Estimated by a model fitted to DFT

At the ML-estimated HSE06 level, Si on the Zr sublattice as a nearest neighbour of Ge occupying one Zr site in monoclinic ZrO2 (remark: shallow levels aren't counted) shows a 0/-2 thermodynamic level (from VBM) of 3.73 eV.

According to estimated HSE06, the Li-on-Ga substitution and the Y-on-Ga substitution side by side in wurtzite GaN (remark: shallow levels aren't counted) has a thermodynamic +1/0 level above the valence band of 0.11 eV.

At the surrogate HSE06 level, a single K atom replacing Ga in the first coordination shell of Nb on the Ga sublattice in beta-Ga2O3 (C2/m) (remark: shallow levels aren't counted) shows a 0/-1 transition level relative to the CBM (downward) of 0.5 eV.

At the ML-HSE06 level, a lithium atom occupying a zinc site paired with a scandium atom occupying a zinc site in wurtzite ZnO shows a binding energy with the Fermi level at mid-gap of 0.59 eV.